At the ML-r2SCAN meta-GGA level, orthorhombic ScHf$_3$N$_4$ (Cmmm) shows a universal anisotropy index (5G_V/G$_R$ + K$_V$/K$_R$ − 6) of 0.12.

At the ML-r2SCAN+rVV10 level, trigonal nickel ditelluride (0001)/orthorhombic lanthanum ferrite (110) shows an interface dipole (ID) of 0.5 eV.

According to ML-r2SCAN meta-GGA, orthorhombic Cs$_2$Li$_3$AlO$_4$ (Ibam) has a rate of change of the band gap with pressure of 118 meV/GPa.

At the ML-r2SCAN meta-GGA level, Zr9UNi3Ge2Rh (Immm) shows an interband contribution to ε$_2$ at 1.5 eV of 31.

According to ML-r2SCAN+rVV10, orthorhombic Rb$_2$LiH$_3$ (Cmcm) has an electron effective mass along [001] of 0.7 m_e.

According to ML-r2SCAN+rVV10, GaMgAlSe4 (P21/m) has a cell volume per atom of 24 A^3/atom.

According to ML-r2SCAN+SOC, monoclinic Li$_{13}$H$_{18}$INO (P2$_1$) has a conduction-electron spin splitting of 0 meV.

At the ML-r2SCAN meta-GGA level, Cr₃TcB₈ (Pm) shows a vibrational Helmholtz free energy at 100 K of 96 meV/atom.

According to ML-r2SCAN meta-GGA, monoclinic Ga$_3$Pt$_8$ (C2/m) has a ρ$_{0λ}$ product of 19 ×10⁻¹⁶ Ω m².

At the ML-r2SCAN meta-GGA level, tetragonal DyAuTl$_2$ (I4/mmm) shows a solar absorptance of an opaque sample of 27 %.

At the ML-r2SCAN+SOC level, MgRuS2 (P-3m1) shows a conduction-electron spin splitting of 0 meV.

At the ML-r2SCAN meta-GGA level, hexagonal Sm$_3$ZnBS$_7$ (P6$_3$) (at 300 K) shows a median relaxation time τ of the heat carriers of 14 ps.

According to ML-r2SCAN+rVV10, a copper(111) coating on Mo-ended cubic perovskite-type strontium molybdate(IV) (001) (remark: this method failed a lab check) has a metal–substrate work of adhesion W$_a$ (not exceeding 2σ_metal) of 1.7 J/m^2.

At the ML-r2SCAN shifted to the HSE06 gap level, YSc(SbO4)2 (I-4m2) shows a c-axis refractive index at 589 nm of 2.0.

At the ML-r2SCAN0 level, Ag8Bi7MoF32 (C2/m) shows a maximum magnetic moment on an individual atom of 1.8 μB.

According to ML-r2SCAN meta-GGA, cubic Ba$_3$Mg$_3$Ga$_4$Ni$_{12}$ (Im-3m) has a density of 6.6 g/cc.